Throughout this document, values are a machine-learned model's estimates of what the named functional would produce, not calculations or measurements. Some random noise has been added.

The value we adopt for the ML-HSE06 binding energy (positive if they attract) (between neutral defects) of the Mo–Bi complex (Mo_Si–Bi_Si) in Si-I is 1.86 eV.
The ML-r2SCAN number for the interface segregation energy of an interstitial chromium atom at the boundary between Si(111) and a film of ScPt (relaxed from COD 1523662) (remark: an idealized interface) is -1.39 eV.
Checked the ML-r2SCAN relaxed separation work for NiAl(110) on fluorite-structured CoSi2(111) with an amount of sulfur equivalent to 0.44 ML between them (remark: not checked against measurements) and got 0.3 J/m^2.
The ML-HSE06 functional places the binding energy (positive if they attract) (between neutral defects) for an arsenic atom occupying an oxygen lattice site next to an aluminum atom occupying a tin lattice site (As(O)–Al(Sn)) in cassiterite (stannic oxide) at about 2.4 eV.
